Predictions of a model fitted to DFT (not first-principles results).

With ML-DFT-r2SCAN, we obtain for the (11-21) surface of Ti2Mg6Si3 (P-62m) an E$_{ad}$ of H using r²SCAN of -0.89 eV.
With an ML model of a dielectric-dependent hybrid + spin-orbit coupling, we obtain for the interface of PbSn$_{0.25}$Hf$_{0.75}$O$_{3}$ with PbHfO$_{3}$, coherently strained to (001)-oriented Ba$_{0.5}$Sr$_{0.5}$HfO$_{3}$ (remark: this method failed a lab check) a valence band offset of PbHf$_{0.75}$Sn$_{0.25}$O$_{3}$ with respect to PbHfO$_{3}$ of -0.10 eV.
Calculations on the (Cu_Au + Au_Cu) defect complex in CuAuZn$_{2}$ (No. 225) (charge: 0) with ML-DFT-r2SCAN yield a defect formation energy E$_{form}$ of a closely spaced antisite pair of 0.10 eV.
With ML-r2SCAN on a learned potential's paths, we obtain for interstitial molybdenum diffusion in Mo$_{2}$HfNiO$_{6}$ (No. 225) (ion charge: 2, path: the easiest) a migration barrier of 1.47 eV.